Estimates, from a fitted model

Columns: ML-estimated c lattice parameter [ångströms]; ML-estimated melting point [K]; ML-estimated thermal conductivity κ [W/(m K)]
AsBi (R3m) | 14.01 728 5.0
hexagonal Mn6YbSi6 (P6/mmm, hexagonal) | 7.20 1607 5.2
tetragonal VSbSi48F40 (I-4, tetragonal) | 10.59 785 3.54
tetragonal MnV2Ag2O7 (P-42_1m, tetragonal) | 6.96 1078 1.06
SmO0.53F0.47BiSe2 (P4/nmm) | 14.10 1408 1.13
trigonal BiCrSO6 (P-31c, trigonal) | 10.68 1312 2.47
rhombohedral SiPr2Rh3 (R-3m, rhombohedral) | 9.65 1786 17.6
tetragonal BiI8Ag5 (I-4m2, tetragonal) | 14.08 673 0.191